Estimates, from a fitted model

# ML-estimated highest phonon frequency [cm^-1]; ML-estimated melting point [K]; ML-estimated Debye temperature [kelvins]; ML-estimated volume per atom [Å³]
CrBaSi₃O₁₀ 1192 1364 430 13.9
TiCO₃ 1365 1085 485 11.1
K₀.₈₃In₁.₂₉Al₀.₄₃Se₂ 368 957 166 30
Cd₆TbSi₄Te₁₅ 387 1009 161 32
Ta₃O₆N₀.₉₉P₀.₀₁ 1021 2097 408 12.9
Ga₄In₃N₇ 697 1855 497 13.0
SrZrGe₃O₉ 911 1786 430 14.4
NiPrSb₂ 195 1571 256 23
Mn2O 476 1634 441 11.6
Os₄Cd₃O₁₂ 674 1528 390 12.1
BiGdO₃ 604 1687 283 15.6
Fe2S3O8 (P63mc) 1110 835 360 13.5
SrRu₀.₄₄Mo₀.₅₆O₃ 779 1886 427 12.3
KNaTiO3 794 1229 430 14.4
CdIn₂C₂O₆ (P2₁/c) 1345 1302 319 12.8
MgNa₆Br₈ 206 868 203 27
Fe₂Ga₄O₉ 751 1741 589 10.4
InLaGe₂ 197 1213 235 24
CsCoC4O4 2152 865 243 19.9
Ga₃K₉P₈O₂₉ 1164 1130 368 15.0
Sn₂NaF₂ 312 728 211 20
Ba₂IKO₆ 722 1734 323 16.1
sodium hexafluoroplatinate(IV) (Fm3̄m) 619 830 265 13.1
EuCr3B4O12 1289 1752 631 9.5
Ba2InSi3 389 1312 267 28
TeMo 253 1443 186 23
PdNa₂S₂O₈ 1186 833 306 13.7
Br0.92Cl0.08F3 719 255 168 16.4
CuLaSi₄ 401 1427 448 18.3
Co₀.₁₁Cu₀.₈₉Fe₂O₄ 676 1522 493 10.5
EuCsO₈S₂ 1219 1014 274 15.0
K₃Sb₂Br₉ 213 786 141 36